Surrogate-model predictions for possibly hypothetical materials (not simulated directly).

formula  theory  remark  result
GaP/CdS0.25Se0.75 on InAs(001)  ML-HSE06 + SOC  this method failed a lab check  valence band offset (GaP relative to CdS0.25Se0.75) 0.9 eV
junction between InAsP (25% P) and AlAs0.9375N0.0625, coherently strained to (001)-oriented In0.25Al0.75Sb  ML-HSE06 + SOC  this method failed a lab check  valence band offset (InAs0.75P0.25 relative to AlAs0.9375N0.0625) 0.1 eV
junction between In0.75Ga0.25As0.5Sb0.5 and In0.25Al0.75As0.375Sb0.625, coherently strained to (110)-oriented In0.375Ga0.625Sb  ML-HSE06 + SOC  this method failed a lab check  valence band offset (In0.75Ga0.25As0.5Sb0.5 relative to In0.25Al0.75As0.375Sb0.625) 0.1 eV
junction between Hg0.125Zn0.875Se0.625Te0.375 and InP, coherently strained to (001)-oriented InAs  ML-HSE06 + SOC  this method failed a lab check  valence band offset (Hg0.125Zn0.875Se0.625Te0.375 relative to InP) 0.1 eV
junction between In0.25Ga0.75As0.0625Sb0.9375 and InAlSb (12.5% In), coherently strained to (001)-oriented InAs  ML-HSE06 + SOC  this method failed a lab check  valence band offset (In0.25Ga0.75As0.0625Sb0.9375 relative to In0.125Al0.875Sb) 0.4 eV
junction between In0.1875Al0.125Ga0.6875As0.75P0.25 and SiGe (12.5% Ge), coherently strained to (001)-oriented ZnSe  ML-HSE06 + SOC  this method failed a lab check  valence band offset (In0.1875Al0.125Ga0.6875As0.75P0.25 relative to Si0.875Ge0.125) -0.1 eV
In0.25Ga0.75As/Al0.6875Ga0.3125As on GaAs(001)  ML-HSE06 + SOC  this method failed a lab check  valence band offset (In0.25Ga0.75As relative to Al0.6875Ga0.3125As) 0.5 eV
CdSe0.375Te0.625/Cd0.9375Mg0.0625Te on In0.75Al0.25As(001)  ML-HSE06 + SOC  this method failed a lab check  valence band offset (CdSe0.375Te0.625 relative to Cd0.9375Mg0.0625Te) -0.3 eV
junction between In0.8125Al0.1875As0.5625P0.4375 and InAlP (87.5% In), coherently strained to (001)-oriented In0.5Al0.5As  ML-HSE06 + SOC  this method failed a lab check  valence band offset (In0.8125Al0.1875As0.5625P0.4375 relative to In0.875Al0.125P) 0.2 eV
Al0.625Ga0.375As0.875Sb0.125/In0.375Al0.25Ga0.375As on In0.625Al0.375As(001)  ML-HSE06 + SOC  this method failed a lab check  valence band offset (Al0.625Ga0.375As0.875Sb0.125 relative to In0.375Al0.25Ga0.375As) 0.0 eV
junction between In0.875Ga0.125As0.4375P0.5625 and GaAsP (75% P), coherently strained to (001)-oriented GaSb  ML-HSE06 + SOC  this method failed a lab check  valence band offset (In0.875Ga0.125As0.4375P0.5625 relative to GaAs0.25P0.75) -0.3 eV
Al0.3125Ga0.6875Sb/Hg0.0625Cd0.9375S on GaSb(001)  ML-HSE06 + SOC  this method failed a lab check  valence band offset (Al0.3125Ga0.6875Sb relative to Hg0.0625Cd0.9375S) 1.6 eV
junction between In0.375Ga0.625As0.3125P0.6875 and InAlAs (25% In), coherently strained to (001)-oriented Si0.5625Ge0.4375  ML-HSE06 + SOC  this method failed a lab check  valence band offset (In0.375Ga0.625As0.3125P0.6875 relative to In0.25Al0.75As) 0.0 eV
Si0.96875Ge0.03125/Cu0.3125Sn0.6875 on Si(001)  ML-HSE06 + SOC  this method failed a lab check  valence band offset (Si0.96875Ge0.03125 relative to Cu0.3125Sn0.6875) -1.0 eV
junction between CdSSe (18.75% Se) and In0.3125Al0.6875As0.5625Sb0.4375, coherently strained to (110)-oriented GaSb  ML-HSE06 + SOC  this method failed a lab check  valence band offset (CdS0.8125Se0.1875 relative to In0.3125Al0.6875As0.5625Sb0.4375) -1.3 eV
In0.25Ga0.75Sb/In0.25Al0.75Sb on InAs(001)  ML-HSE06 + SOC  this method failed a lab check  valence band offset (In0.25Ga0.75Sb relative to In0.25Al0.75Sb) 0.3 eV